# Learned estimates of DFT results for known or invented materials (not simulated directly)

ML-r2SCAN predicts that FrLi6TaO6 (space group R-3m, rhombohedral) has an effective mass of holes of 1.99 mₑ.
ML-HSE06 with spin–orbit coupling predicts that the junction between Si1−xGex (x = 0.28125) and In0.125Ga0.875As0.4375P0.5625 on GaAs(110) (remark: this method failed a lab check) has a valence band offset (first layer relative to the second layer) of 0.29 eV.